Machine-learning estimates, not calculations

formula & method & work of separation [J m-2] \\
\hline
film of cubic Si(100) on spinel ZnCr$_{2}$O$_{4}$(100) & ML-estimated r2SCAN+rVV10 & 2.93 \\